Estimated by a model fitted to DFT

* film of Pt2Te3(0001) [R-3m] on C(0001) [P63/mmc]: estimated r²SCAN+rVV10 interfacial work of separation 0.3 J/m²
* film of Cd(0001) on Si-ended RuSi(111): estimated r²SCAN+rVV10 (remark: this method has passed no lab check, and failed one on pairs that react) interfacial work of separation 1.41 J/m²
* film of ZrTe3(001) [P21/m] on BaTiO3(110) [P4mm]: estimated r²SCAN+rVV10 (remark: this method failed a lab check: work of separation) interfacial work of separation 0.46 J/m²
* Cmcm VB(010) on Cmcm ZrSi2(010): estimated r²SCAN+rVV10 interfacial work of separation 4.85 J/m²
* Cmcm Pd3Te2(110) on Pm-3m TiRe(110): estimated r²SCAN+rVV10 interfacial work of separation 3.88 J/m²
* film of La(111) on BaO(110): estimated r²SCAN+rVV10 (remark: this method failed a lab check: a work of adhesion's change between two substrates) interfacial work of separation 1.51 J/m²
* film of MoB2(10-14) [R-3m] on AlB2(0001) [P6/mmm]: estimated r²SCAN+rVV10 interfacial work of separation 3.15 J/m²
* film of Ru(0001) [P63/mmc] on Au(110) [Fm-3m]: estimated r²SCAN+rVV10 interfacial work of separation 3.17 J/m²